Estimates, from a fitted model

For each compound: ML-estimated lattice constant c [nm]; ML-estimated atomic volume [Å³/atom]; ML-estimated formation enthalpy [eV per atom]
tetragonal Y5Mg5Ga12Fe4Si6 (P4/mmm, No. 123) | 0.518, 17.42, -0.46
hexagonal DyTi2Cu9 (P6_3/mmc, No. 194) | 0.639, 13.85, -0.13
Gd2H2C (P-3m1) | 0.675, 14.79, -0.64
rhombohedral LiTaO2 (R-3m, No. 166) | 1.330, 9.56, -2.57
tetragonal KGaSi2S6 (I4_1/a, No. 88) | 1.115, 23.6, -1.05
Ni1.52Rh0.48P (P-62m) | 0.3825, 11.55, -0.59
tetragonal PtZn2.4Cd0.6 (P4/mmm, No. 123) | 0.638, 15.68, -0.39
Gd0.04Sm0.96ClO (P4/nmm) | 0.722, 17.79, -3.46
tetragonal Li2V2Sb2O (I4/mmm, No. 139) | 1.328, 16.10, -0.99
S0.99O0.01 (R-3) | 0.572, 25.5, -0.02
Li2Si3SnO9 (P63/m) | 0.931, 11.40, -2.79
hexagonal NdVAl3 (P6_3/mmc, No. 194) | 0.683, 18.56, -0.40
tetragonal Yb2Ge2N (P4/mbm, No. 127) | 0.578, 18.30, -0.95
tetragonal LaCuS0.82Se0.18O (P4/nmm, No. 129) | 0.942, 17.17, -2.28
PbSn0.62Ti0.38O3 (P4mm) | 0.539, 13.35, -1.95
tetragonal Co3AsN (I4/mcm, No. 140) | 0.665, 10.73, -0.14
rhombohedral Ca3ErTmO6 (R-3c, No. 167) | 1.557, 14.05, -3.56
Mg0.03Al0.97 (P63/mmc) | 0.568, 17.09, -0.04
hexagonal Sr2C2Te3 (P6_3/mmc, No. 194) | 1.114, 28.4, -0.68
rhombohedral CaSr(SiO3)2 (R-3, No. 148) | 1.291, 13.02, -3.39
hexagonal GdMn6Si6 (P6/mmm, No. 191) | 0.777, 13.27, -0.43
rhombohedral Co2.53Cu0.47Sn2S2 (R-3m, No. 166) | 1.552, 15.94, -0.37
tetragonal GdAsSe4 (I4_1/a, No. 88) | 1.142, 25.9, -0.90
tetragonal Er2Mn3Ge0.75Si4.25 (P4/mnc, No. 128) | 0.614, 15.58, -0.60
tetragonal Li2SiPbS4 (I-42m, No. 121) | 0.833, 20.0, -1.06
rhombohedral Ti5Ge2C3 (R-3m, No. 166) | 2.173, 12.66, -0.90
rhombohedral CsErO2 (R-3m, No. 166) | 1.945, 18.13, -3.01
tetragonal CeFe11Y (I4/mmm, No. 139) | 0.623, 14.44, -0.07
rhombohedral Cr2(SiN2)3 (R-3c, No. 167) | 1.297, 9.68, -1.07
rhombohedral Li5C2 (R-3m, No. 166) | 0.965, 11.88, -0.08
hexagonal V0.04W0.96B2 (P6_3/mmc, No. 194) | 1.328, 8.84, -0.35
CdPtTa (P-62m) | 0.4358, 17.35, -0.38